Approximate values from a learned model for real and hypothetical materials (not simulated directly)

ML-r²SCAN run on K2BaCaP2 [P3] finished: estimated band gap = 1.62 eV